Machine-learning estimates, not calculations

cubic Rb$_{2}$SnCl$_{6}$(111) grown on trigonal Pd$_{3}$P$_{2}$S$_{8}$(0001) | surrogate r2SCAN+rVV10 | W$_{sep}$ 0.12 J m⁻²